# Machine-learning estimates for real and hypothetical materials

formula, space group, method, volume [Å^3/atom]
Au₃BaLaSb₄Th, "Cc, No. 9", ML-r2SCAN, 27.8
PdSeSr, "Cmcm, No. 63", ML-r²SCANh, 24.8
AlNi₆Ta, "P4/mmm, No. 123", ML-r2SCAN, 11.5
Zr4Ge3, I222, ML-r2SCAN, 19.5
MnO₈Ti₃, "P6₃mc, No. 186", ML-r²SCAN+U, 11.1
Ca2ZnBi2, P21/c, ML-r²SCAN+rVV10, 29.8
La4GeP2, Cmcm, ML-r²SCAN+rVV10, 29.5
Cu3Co3Se8, R-3m, ML-r2SCAN, 17.9
LaCa4Hg2TlC16, P3m1, ML-r²SCAN+rVV10, 15.8
Ag₂AlGa₅Mg₁₀Pb₆, "P3m1, No. 156", ML-r2SCAN, 22.9
Ti3WN6, R3, ML-r2SCAN, 10.5
O₆SbTaTi, "Cc, No. 9", ML-r2SCAN, 12.6
InP₂Te₃Y₆, "C2/m, No. 12", ML-r²SCAN+rVV10, 26.8
Ba3Th2NpN6, C2/m, ML-r2SCAN, 18.9
IrNi₂Zn, "Pmmm, No. 47", ML-r2SCAN, 12.0
Ba₄CuRuSn₈Zn₆, "P4̄m2, No. 115", ML-r2SCAN, 25.4
F₄HgSr, "C2/c, No. 15", ML-HSE06, 15.5
GeMnRuTi, "F4̄3m, No. 216", ML-r2SCAN, 13.7
Ni₂RhTi, "P4/mmm, No. 123", ML-r2SCAN, 12.4
Ag2In2SiS6, Cc, ML-r²SCAN+rVV10, 22.9
AlMnO₄Sr, "Pnma, No. 62", ML-r2SCAN, 12.2
CuZn₅Zr₆, "Immm, No. 71", ML-r2SCAN, 18.2
Cl₁₅Cs₄Rb₂Tb₃, "Pnma, No. 62", ML-r²SCAN+rVV10, 32.5
Al₆HfSc₂Zn₂, "C2/m, No. 12", ML-r2SCAN, 17.4
CdGeN₄SiZn, "Pmn2₁, No. 31", ML-HSE06, 11.6
CsRbSe₅Sn, "I4/mcm, No. 140", ML-r²SCAN+rVV10, 33.0
AuPtTe₄, "P2/m, No. 10", ML-r²SCAN+rVV10, 26.3
In₂Na₂Te, "R3̄m, No. 166", ML-r²SCAN+rVV10, 29.8
CdMg₅O₁₀Ti₂, "P3̄m1, No. 164", ML-r2SCAN, 10.6
CuY₅, "C2/m, No. 12", ML-r2SCAN, 29.4
Sr3Ca9Al2Zn4Ag4, P21/m, ML-r2SCAN, 29.3
GaTb₃Te₂, "C2/m, No. 12", ML-r²SCAN+rVV10, 28.6